Properties predicted by machine learning for materials that may not exist:

Crystal & Symmetry & Functional & Conduction-band effective mass [m_e] \\
\hline
monoclinic C8H16Br2S2Te & C2/c, No. 15 & ML-r2SCAN+rVV10 & 2.21 \\
monoclinic ScTaO4 & P2_1/c, No. 14 & ML-r2SCAN & 0.92 \\
tetragonal Ce4TeO10 & I4/m, No. 87 & ML-r2SCAN+U & 22.1 \\
VCrMo2F14 & I4/mmm & ML-r2SCAN+U & 6.1 \\